Estimated by a model fitted to DFT

{"formula": "zinc-blende gallium phosphide", "case": "tungsten replacing gallium complexed with fluorine in an interstitial position", "xc": "surrogate DFT-HSE06", "remark": "shallow levels aren't counted", "transition level below conduction band (0/-1) [eV]": 0.44}
{"formula": "wurtzite GaN", "sg": "P63mc", "case": "Cd on Ga's site next to K on Ga's site", "xc": "ML-estimated DFT-HSE06", "binding energy (positive if they attract) (Cd_Ga(0) + K_Ga(0) → Cd_Ga–K_Ga(0)) [eV]": 0.75}